formula & symmetry & system & functional & γ$_{surf}$ [J/m2] \\
\hline
In$_{3}$SbSe$_{6}$ & #12 & (001) facet & ML-r²SCAN+rVV10 & 0.18 \\